Approximate values from a learned model for possibly hypothetical materials (not calculations)

With ML-r²SCAN, we obtain for a (10-11)-oriented YFe3 surface (R-3m) a surface energy of 1.72 J/m2.

With ML-r²SCAN, we obtain for the (110) surface of Tl3BO4 (P21/c) a surface energy of 0.21 J/m2.